These calculated values have been blurred a little, so none is exact

| Compound | Symmetry | Case | Functional | Remark | Result |
|---|---|---|---|---|---|
| Ga2O3 | - | F atom at an interstitial site in charge state +1, β-phase | approximate HSE06 | The lowest form's or the saddle's largest moves, in the smaller cell and then in HSE06, add up to over 0.8 Å, so HSE06's value is less sure; At the highest saddle the closed shell isn't the lowest electronic state | diffusion barrier (along [0 1 0]) 1.77 eV |
| wurtzite GaN | P63mc | germanium on the gallium site paired with interstitial fluorine | approximate HSE06 | F_i can rearrange into a lower defect | Fermi-level-dependent binding energy at mid-gap 0.47 eV |
| monoclinic HfO2 | - | nearest-neighbor pair of a Ta_Hf substitution and sulfur in place of one oxygen atom | approximate HSE06 | a level of S_O–Ta_Hf may be missing | +1/0 level relative to the VBM 4.39 eV |
| α-Al2O3 | - | C_O-Cl_O complex | approximate HSE06 | the host may rearrange around C_O–Cl_O(+3) | fixed-charge binding energy for C_O(+2) + Cl_O(+1) → C_O–Cl_O(+3) -0.39 eV |
| rhombohedral LaAlO3 | - | N on O's site next to a vacancy of La | approximate HSE06 | - | binding energy (positive if they attract) (N_O(+3) + v_La(0) → N_O–v_La(+3)) 4.38 eV |
| α-quartz SiO2 | - | single N atom replacing O next to an interstitial F atom | approximate HSE06 | N_O–F_i can rearrange into a lower defect | ε(+1/0) referenced to the valence band edge 2.13 eV |
| h-BN | - | Mg on B's site next to a vacancy of B | approximate HSE06 | Mg_B–v_B(0) can rearrange into a lower defect; Mg_B–v_B(0) has rearranged away from the named sites; Mg_B–v_B can rearrange into a lower defect; v_B can rearrange into a lower defect | fixed-charge binding energy (q = 0) 3.32 eV |
| 4H-SiC | - | nearest-neighbour pair of an extra O atom between lattice sites and substitutional Ti on the Si site | approximate HSE06 | - | transition level above valence band (+1/0) 0.04 eV |
| monoclinic ZrO2 | P21/c | Ge_Zr-Hf_Zr complex | approximate HSE06 | - | transition level above valence band (+1/0) 0.47 eV |
| Si2N2O | - | La_i in the +3 charge state, orthorhombic | approximate HSE06 | - | activation energy for migration (along [0 0 1]) 1.8 eV |
| cubic Sc2O3 | Ia-3 | N replacing an O atom beside an Al_Sc substitution | approximate HSE06 | - | +2/0 transition level relative to the CBM (downward) 4.19 eV |
| SiGe, ordered as zinc blende (the real alloy is random) | - | B on Si's site next to a vacancy of Si | approximate HSE06 | B_Si–v_Si can rearrange into a lower defect | transition level below conduction band (-1/-2) 0.33 eV |
| zinc-blende GaAs | F-43m | Sn at a Ga site beside a Si_As substitution | approximate HSE06 | - | pair binding energy for a Fermi level at the valence band's top 0.41 eV |
| cubic Y2O3 | - | chlorine atom occupying an oxygen site | approximate HSE06 | - | ε(+1/0) − E_V 5 eV |
| CoSi2 | Fm-3m | C in interstitial configuration, fluorite-type | approximate r2SCAN | The final single points moved r2SCAN's barrier by -0.31 eV, so it depends on the k-points, or on which electronic state a run finds; In r2SCAN a form with the displaced host atom further from the guest, or the host further rearranged, lies up to 0.5 eV below the lowest compact form | energy barrier for diffusion (excluding formation) (at least along [0 1 1]) 0.97 eV |
| ZnSe | F-43m | diffusing Fe interstitials [+2], zinc-blende, unpaired electrons: 4 | approximate r2SCAN | - | long-range migration barrier (in all three dimensions) 0.02 eV |
| CdTe | F-43m | migration of interstitial sodium, zinc-blende, charge +1 | approximate r2SCAN | - | hopping barrier for long-range diffusion (in all three dimensions) 0.2 eV |
| LiTaO3 | - | interstitially diffusing Pd, q = +2, rhombohedral, unpaired electrons: 2 | approximate r2SCAN | If the spin changes on the way, to 0 unpaired electrons, the barrier in r2SCAN could be as low as 1.75 eV; If the spin changes on the way, to 0 unpaired electrons, the barrier in HSE06 could be as low as 1.71 eV | rate-limiting migration barrier (in all three dimensions) 2.28 eV |
| molybdenite (MoS2) | P63/mmc | nearest-neighbour pair of Re occupying one Mo site and P occupying one S site | approximate HSE06 | the donor level of Re_Mo is probably too deep | association energy for P_S(-1) + Re_Mo(+1) → P_S–Re_Mo(0) 0.59 eV |
| zinc-blende BAs | - | substitutional Si on the As sublattice paired with a B vacancy | approximate HSE06 | - | binding energy when E_F lies at the valence band's top 1.03 eV |
| diamond | - | Al_C-P_C pair | approximate HSE06 | - | E(+1/0) − E_VBM 0.38 eV |
| AlN | - | interstitial Cl in charge state -1, wurtzite | approximate r2SCAN | r2SCAN's barrier changed by +0.32 eV from the smaller supercell to the larger, so it may not be converged in the cell's size | migration enthalpy (within the (0 0 1) plane) 1.17 eV |
| Hf0.5Zr0.5O2 in hafnia's polar orthorhombic form, with Hf and Zr in alternate (001) planes | - | Ta_Hf substitution beside Al substituting for Zr | approximate HSE06 | - | distance of the 0/-1 level below the conduction band 0.21 eV |
| crystalline InGaZnO4, with Ga and Zn ordered in rows | - | Li_Zn-Si_Ga complex | approximate HSE06 | - | transition level for +1/0 relative to the VBM 0.1 eV |